Q: What does ML-r2SCAN give for SrNiPd2 in R-3m?
A: The reflectance at 650 nm is 56.7 %.

Task: estimate the ML-r2SCAN result for Ti<sub>6</sub>WRh<sub>5</sub> in Cmmm, No. 65.
Answer: maximum Drude plasma frequency 4.61 eV

Q: What does ML-r2SCAN give for YIr2P2 in I4/mmm?
A: The elastic tensor component C<sub>11</sub> is 307 GPa.

Q: What does ML-r2SCAN give for a-W<sub>38</sub>Co<sub>37</sub>Nb<sub>25</sub> (at.%) (remark: a learned potential made the glass)?
A: The mean nearest-neighbour bond distance is 2.774 Å.

Task: estimate the ML-r2SCAN result for Ni<sub>6</sub>CAs<sub>2</sub> in P3m1, No. 156.
Answer: interband imaginary permittivity ε″ at 1.5 eV 23.4

Q: What does ML-r2SCAN shifted to the HSE06 gap give for KAlSn<sub>2</sub>F<sub>8</sub> in P-1, No. 2?
A: The direct absorption onset at α = 10 μm⁻¹ is 5.30 eV.

Q: What does ML-r2SCAN+rVV10 with HSE06 band edges give for C on Sb's site in Ba3SbP in P63/mmc (in the growth that favours it most) (remark: further charges may be stable)?
A: The formation energy (charge +2, Fermi level at VBM) is 2.81 eV.

Q: What does ML-r2SCAN+rVV10 give for Sc<sub>2</sub>ZnMoW<sub>2</sub>N<sub>6</sub> in Pmc2<sub>1</sub>, No. 26?
A: The absolute value of the spin polarization at E<sub>F</sub> is 3.4 %.

Q: What does ML-r2SCAN give for Sc<sub>2</sub>CoRhIn<sub>4</sub> in Amm2, No. 38?
A: The maximum integrated spin magnetization within an atomic sphere is 1.27 Bohr magnetons.

Q: What does ML-r2SCAN+rVV10 and r2SCAN give for SrZn<sub>3</sub>Se<sub>4</sub> in P-43m, No. 215?
A: The maximum energy harvesting figure of merit is 0.93 GPa.

Task: estimate the ML-r2SCAN+U result for KRbPdF<sub>6</sub> in P-1, No. 2.
Answer: vibrational free energy at 100 K 42.0 meV atom⁻¹

Q: What does ML-r2SCAN shifted to the HSE06 gap give for CrTiO<sub>4</sub>(MoO<sub>4</sub>) in P1, No. 1?
A: The refractive index n (λ = 589 nm) is 2.36.

Q: What does ML-r2SCAN+U give for MnWSiO6 in P-1?
A: The average elastic wave velocity v<sub>m</sub> is 3.70 km/s.

Q: What does ML-r2SCAN give for BaCu<sub>5</sub>BeP<sub>2</sub> in P4/mmm, No. 123?
A: The modulus of hydrostatic compression is 84 GPa.

Q: What does ML-r2SCAN+rVV10 with HSE06 band edges give for Li replacing Cd in chalcopyrite CdSiSb<sub>2</sub> (in the growth that favours it most) (remark: further charges may be stable)?
A: The formation energy (charge -1, Fermi level at VBM) is 0.71 eV.

Task: estimate the ML-r2SCAN+rVV10 with HSE06 band edges result for P63/mmc MoTe2(0001) on I-42d CuInSe2(101).
Answer: conduction band offset ΔE<sub>c</sub> (positive if lower in the substrate) 0.77 eV